Estimates, from a fitted model

For each compound: ML-estimated total thermal conductivity [W/(m K)]; ML-estimated enthalpy of formation from the elements [eV per atom]; ML-estimated Debye temperature [kelvin]; ML-estimated bulk modulus [GPa]; ML-estimated maximum zone-centre phonon frequency [cm⁻¹]
CeFe4N12 12.7, -0.04, 536, 110, 1365
PbO1.9I0.1 1.64, -1.00, 227, 83, 676
Er2S4Fe 1.94, -1.80, 278, 77, 359
Mg2Ge0.5Si0.5 4.09, -0.30, 521, 54, 280
Cd0.98Be0.02Te 3.26, -0.49, 160, 42.2, 240
cubic CeMg4Sb12 [Im-3] 2.22, -0.37, 221, 44.5, 230
Ta6TiSe8Cl5 2.79, -1.18, 202, 46.1, 395
cubic Cd0.6Mn0.4Te [F-43m] 1.60, -0.50, 155, 37.7, 180
LiF0.92H0.08 7.1, -3.04, 688, 64, 545
AgBi5S8 0.96, -0.32, 181, 49.0, 284
NaCaSb 2.18, -0.91, 267, 33.2, 214
Sr4YbTaO8 2.29, -3.42, 398, 117, 720
Mn3Ge2S6 2.38, -0.76, 270, 45.3, 404
CaH2Se2 4.17, -0.92, 206, 20.3, 2611
AlAs0.95Bi0.05 25.3, -0.55, 374, 74, 379
As3Ru2 9.5, -0.36, 418, 163, 328
Ba0.93K0.07Fe2As2 2.49, -0.61, 288, 66, 267
Hf1.12Ir0.98Sn0.63In0.27 6.8, -0.84, 250, 175, 219
Ta4C2.5192Se0.1608 19.9, -0.69, 427, 289, 677
Ba3TbBiO6 0.84, -2.77, 278, 85, 584
Si3P0.4N3.31O0.22 [Fd-3m] 18.0, -1.19, 947, 226, 1011
Cs2NaBiBr6 0.309, -1.51, 136, 16.5, 179
Cu3NbS1.54Se2.46 2.66, -0.63, 260, 41.5, 403
K(AgTe)2 4.21, -0.48, 137, 30.6, 155